README: all listed values are machine-learned estimates of what the stated method would give and should not be cited as calculations or measurements. Some random noise has been added.

The entry for the Zn-on-Si substitution at the SiGe(110) face beneath a layer of VGe2 (remark: an idealized interface) records the surrogate r2SCAN interfacial segregation energy as -0.9 eV.
Entry for a single Ti interstitial in the interfacial region of amorphous La0.8Si0.2O1.6/Si(001) (remark: an idealized interface; a learned potential made the glass): surrogate r2SCAN segregation energy per dopant atom = about 0.5 eV.
Modelling a single Sb atom replacing Si placed at the Ni2Ge-on-Si(110) interface (remark: an idealized interface) with surrogate r2SCAN, one finds that the best-site segregation energy (interface minus semiconductor interior) is about -1.01 eV.
According to surrogate r2SCAN, the segregation energy (negative when the best interface site is more stable than a site inside the semiconductor) for the Y5Ge3/Si(001) heterointerface hosting interstitial Ru (remark: an idealized interface) equals -2.0 eV.
The surrogate r2SCAN bulk-to-interface segregation energy for one Cl atom in an interstitial position at the plane of contact between NiAl (CsCl type) and Si(110) (remark: an idealized interface) is -1.99 eV.
